Estimates, from a fitted model

ML-estimated direct bandgap [eV]
Ge$_{0.44}$Sn$_{0.56}$S 1.4
Mg$_{2}$Ta$_{2}$O$_{7}$ 4.6
Rb$_{2}$NaSb(IN$_{2}$)$_{2}$ 3.5
Sn$_{3}$As$_{3}$Ir 0.66
Cd0.44Mg0.56S 3.7
MoRe0.005S1.995 1.8
germanium diphosphide 2.0
RhSi$_{3}$As$_{3}$ 1.4
ScWN$_{3}$ 2.4
Dy5S7 1.9
MgErCuSe$_{3}$ 2.1
RhSbS2.4O1.6 1.7
Cs$_{3}$LaH$_{6}$N$_{4}$ 3.3
sodium triselenide (space group #36) 1.6
BaTmCuSe$_{3}$ 2.2
LiSnP 1.6
Cs$_{2}$AgBiBr$_{2.12}$I$_{3.88}$ 2.2
Ge0.2Sn0.8S 1.4
Na0.0134Au0.6566Se2 1.0
GaP$_{0.98}$Bi$_{0.02}$ 2.3
CuSe$_{2}$Br$_{3}$ 1.7
CsLiS 3.8
Cs2NaBi(IBr2)2 3.0
Tl$_{3}$Sb$_{2}$Br$_{9}$ 2.5